Ge0.6Zr0.19Al0.15Bi0.06O1.895 glass / ML-r2SCAN with HSE06's shift (remark: a learned potential made the glass; this method failed a lab check) / estimated Tauc optical gap: 4.90 eV
P0.34Ti0.29Ta0.29Ga0.08O2.275 glass / ML-r2SCAN with HSE06's shift (remark: a learned potential made the glass; this method failed a lab check) / estimated Tauc optical gap: 4.36 eV
amorphous Ni95Al5 oxynitride with 25% N / ML-r2SCAN with HSE06's shift (remark: a learned potential made the glass; this method failed a lab check) / estimated Tauc optical gap: 3.17 eV
Ti0.26Ta0.23Sb0.38S0.13 glass / ML-r2SCAN with HSE06's shift (remark: a learned potential made the glass; this method failed a lab check) / estimated Tauc optical gap: 1.98 eV
Hf0.43Sc0.36Al0.21O1.715 glass / ML-r2SCAN with HSE06's shift (remark: a learned potential made the glass; this method failed a lab check) / estimated Tauc optical gap: 5.55 eV
amorphous Ta75Mg16Ti9 oxide / ML-r2SCAN with HSE06's shift (remark: a learned potential made the glass; this method failed a lab check) / estimated Tauc optical gap: 4.55 eV
Ge0.19As0.62Te0.19 glass / ML-r2SCAN with HSE06's shift (remark: a learned potential made the glass; this method failed a lab check) / estimated Tauc optical gap: 0.62 eV
amorphous Ni74Si19Pb7 oxide / ML-r2SCAN with HSE06's shift (remark: a learned potential made the glass; this method failed a lab check) / estimated Tauc optical gap: 4.09 eV
silicon aluminum oxynitride glass (Al/(Si+Al) = 0.1, N/(N+O) = 0.34) / ML-r2SCAN with HSE06's shift (remark: a learned potential made the glass; this method failed a lab check) / estimated Tauc optical gap: 5.52 eV
amorphous Si67P22Al11 oxide / ML-r2SCAN with HSE06's shift (remark: a learned potential made the glass; this method failed a lab check) / estimated Tauc optical gap: 7.59 eV
Sn0.39Te0.61 glass / ML-r2SCAN with HSE06's shift (remark: a learned potential made the glass; this method failed a lab check) / estimated Tauc optical gap: 0.39 eV
Si0.53P0.2Na0.16B0.11O1.805 glass / ML-r2SCAN with HSE06's shift (remark: a learned potential made the glass; this method failed a lab check) / estimated Tauc optical gap: 7.23 eV